Surrogate-model predictions

[ML-predicted r2SCAN+rVV10] Cmcm La3TaO7(100) on I41/a CaMoO4(001): ideal work of separation (W_sep) = 0.68 J/m2
[ML-predicted r2SCAN+rVV10] hexagonal Nb2GaC(0001)/hexagonal YGa2(10-11) interface: ideal work of separation (W_sep) = 3.5 J/m2
[ML-predicted r2SCAN+rVV10] hexagonal NiSb(10-11)/rhombohedral Bi2Se3(0001) interface (remark: this method failed a lab check: work of separation): ideal work of separation (W_sep) = 0.93 J/m2
[ML-predicted r2SCAN+rVV10] NaCl(110) covered by NiAl(110) (remark: this method failed a lab check: a work of adhesion's change between two substrates): separation work = 0.4 J/m2
[ML-predicted r2SCAN+rVV10] I4/mmm Y2BiO2(101) on F-43m AlAs(110) (remark: this method failed a lab check: work of separation): ideal work of separation (W_sep) = 1.05 J/m2
[ML-predicted r2SCAN+rVV10] I4/mmm Mn2Au(001) on Pnma MoGe2(101): ideal work of separation (W_sep) = 3.23 J/m2
[ML-predicted r2SCAN+rVV10] pyrite-type CuS2(100)/orthorhombic SiSe2(110) interface (remark: this method failed a lab check: work of separation): ideal work of separation (W_sep) = 0.19 J/m2
[ML-predicted r2SCAN+rVV10] hcp Os(10-10)/rhombohedral SrSn2As2(0001) interface: ideal work of separation (W_sep) = 1.98 J/m2
[ML-predicted r2SCAN+rVV10] R-3m Ba3P2O8(0001) on P4/nmm LaSF(001): ideal work of separation (W_sep) = 0.3 J/m2
[ML-predicted r2SCAN+rVV10] orthorhombic Ru5Si3(100)/orthorhombic PbBr2(001) interface (remark: this method failed a lab check: work of separation): ideal work of separation (W_sep) = 1.12 J/m2
[ML-predicted r2SCAN+rVV10] bcc Ta(110)/hexagonal TaB2(10-12) interface: ideal work of separation (W_sep) = 4.63 J/m2
[ML-predicted r2SCAN+rVV10] cubic SrTe(100)/cubic BAs(100) interface: ideal work of separation (W_sep) = 0.72 J/m2